Calculated results with some random noise added

compound  case  functional  (+1/0) CTL above the VBM [eV]
ferroelectric orthorhombic HfO₂  aluminum–fluorine defect pair (Al_{Hf}–F_{O})  approximate HSE06 hybrid DFT  0.5